La3Mg3RhIn2 in P-62m; ML-DFT-r2SCAN; imaginary dielectric function ε<sub>2</sub> (interband only) at 5 eV: 6.2
NaMgSiO3(OH) in P212121; ML-DFT-r2SCAN; normal-incidence reflectivity from ε<sub>∞</sub>: 0.050
Nb<sub>2</sub>Pd<sub>9</sub>Ga in #59; ML-DFT-r2SCAN; smallest eigenvalue of the unscreened plasma frequency tensor: 1.8 eV
La3ScNi8 in R3m; ML-DFT-r2SCAN; reflectivity (650 nm): 58 %